ML-r2SCAN+rVV10 with HSE06 band edges gives WO₃ (001) (monoclinic tungsten trioxide type) with a TiN (001) overlayer an electron barrier of 0.10 eV.

an ML model of a dielectric-dependent hybrid + spin-orbit coupling predicts that the β-(AlₓGa₁₋ₓ)₂O₃ (x = 0.25)/β-Al₀.₇₅In₀.₅Ga₀.₇₅O₃ interface, (010) orientation, at the in-plane lattice constant of β-Al₀.₇₅Ga₁.₂₅O₃ (remark: this method failed a lab check) has an electron barrier from the first layer into the second of -0.63 eV.

ML-r2SCAN, from the Fermi surface gives Ca2In8Bi (P4/mmm) a mean plasma frequency of 5.46 eV.

ML-r2SCAN+rVV10 gives 1L GeS on a MoSi₂ (110) electrode a unrelaxed work of separation of 1.44 J/m².